# Surrogate-model predictions for possibly hypothetical materials (not first-principles results)

[ML-r2SCAN+rVV10 with HSE06 band edges] Al2O3(100) [C2/m] on PbF2(111) [Fm-3m]: valence band step from PbF2 to Al2O3 = 0.4 eV